Values estimated by a neural network:

Sr2CaMoO6 in Pmmn; ML-HSE06; electronic contribution to the dielectric constant: 3.98
Mg$_{2}$FeAl$_{9}$ in P4/mmm; ML-r2SCAN; ω$_{p}$: 4.99 eV
Ti5VMn4 in P4/mmm, (110) surface; ML-r2SCAN+rVV10; E$_{vac}$ − E$_{F}$: 4.46 eV
VW$_{7}$ in R$\bar{3}$m; ML-r2SCAN; modulus of rigidity (G): 146 GPa